Machine-learning estimates, not calculations

{"compound": "α-quartz SiO2", "system": "one I atom in place of a host O atom next to substitutional Be on the Si site", "method": "estimated HSE06", "remark": "shallow levels aren't counted", "(+1/-1) level measured from the valence band maximum [eV]": 2.93}
{"compound": "alpha-quartz GeO2", "system": "complex of a Na_Ge substitution and Sc at a Ge site", "method": "ML-predicted HSE06", "complex binding energy with E_F at the conduction band's bottom [eV]": -1.76}
{"compound": "diamond cubic Si", "space_group": "Fd-3m", "system": "interstitial vanadium (V, which isn't a vacancy) next to interstitial vanadium (V, which isn't a vacancy)", "method": "estimated HSE", "remark": "shallow levels aren't counted", "(0/1+) defect level above the top of the valence band [eV]": 0.73}
{"compound": "monoclinic HfO2", "space_group": "P21/c", "system": "single Ca atom replacing Hf and Be on the Hf sublattice side by side", "method": "surrogate HSE06", "remark": "shallow levels aren't counted", "thermodynamic +1/0 level above the valence band [eV]": 0.6}